Estimates from a network trained on simulations for real and hypothetical materials (not simulated directly)

According to ML-HSE06+SOC, AlAs0.5625Sb0.4375/In0.25Ga0.75As0.5625Sb0.4375 on GaAs(110) (remark: this method failed a lab check) has a conduction band offset (second layer relative to the first layer) of 0.03 eV.
According to ML-r²SCAN+rVV10, YGaHg2I2O12 (space group P-1) has an estimated VBM–CBM gap of 1.56 eV.
At the ML-HSE06+SOC level, a MgSeTe (81.25% Te)/ZnMgTe (6.25% Zn) heterostructure on MgTe(001) (remark: this method failed a lab check) shows a conduction band offset (second layer relative to the first layer) of 0.14 eV.
At the ML-r2SCAN meta-GGA level, Ti2MoGe2 (space group P4/mbm, no. 127) shows a bulk modulus B_0 of 167 GPa.
At the ML-r2SCAN meta-GGA level, a dilute Co impurity in elemental tin (space group Fd-3m, no. 227) shows a heat of solution with respect to the pure elemental solute of 2.06 eV.
At the ML-r²SCAN+rVV10 level, Mo(110) on Nb2C(01−11) (anti-CdI2 structure) (remark: this method failed a lab check) shows an interface separation energy of 4.53 J m-2.
According to ML-RPBE, the (101) facet of Y2BC2 (space group I4/mmm, no. 139) has a ΔE_H (RPBE) of -0.81 eV.
At the ML-r2SCAN meta-GGA level, Ni6AsSe2 (space group P-62m, no. 189) shows a heat of formation of -0.14 eV atom⁻¹.
At the ML-r2SCAN meta-GGA level, NaSr2Co8Be3Si5 (space group P4/mmm, no. 123) shows a heat of formation of -0.34 eV atom⁻¹.
At the ML-r2SCAN meta-GGA level, Sc4Al7SiPd12 (space group P4mm) shows an estimated VBM–CBM gap of 0.00 eV.
According to ML-r²SCAN and HSE06, KYbO2 (space group R-3m, no. 166) has a static relative permittivity of 11.8.
At the ML-r²SCAN and r²SCAN+rVV10 level, BaSrTeS (space group R3m, no. 160) shows a static relative permittivity of 11.4.